Surrogate-model predictions (not simulated directly).

H₃NdO₆Sn₃ in R3m | ML-r²SCAN | optical dielectric constant: 4.32
FO₃SeY in P2₁/m, point defect V_{F}⁰, under fluorine-rich conditions | ML-r²SCAN | formation energy E_f: 6.88 eV
BSe₃Tl₃ in P2₁/m, point defect Br_{Se}, in the growth regime where the defect forms most readily | ML-r²SCAN+rVV10 with HSE06 band edges (remark: further charges may be stable) | defect formation enthalpy with the Fermi energy at midgap: 1.02 eV
KNaNb2O6 in Cc | ML-r²SCAN | ε∞ (r2SCAN): 4.80